Estimated by a model fitted to DFT

crystal, symmetry, case, theory, remark, result
α-quartz SiO2, -, Cd on Si's site next to S on O's site, estimated HSE06, -, binding energy (Fermi level at the conduction band's bottom) 0.81 eV
CuAu-I ordered InGaAs2, P-4m2, "V_Ga vacancy next to a V_Ga vacancy, an ordered alloy", ML-HSE06, -, pair binding energy at total charge -1 0.79 eV
diamond, -, Ti replacing a C atom beside a Ti atom occupying a C site, estimated HSE06, -, binding energy (positive if they attract) (Ti_C(0) + Ti_C(+1) → Ti_C–Ti_C(+1)) 1.6 eV
rutile germanium oxide, P4₂/mnm, Ag incorporated on the Ge sublattice complexed with vanadium in an interstitial position, ML-estimated HSE06, shallow levels aren't counted, (-/0) defect level above the top of the valence band 2.58 eV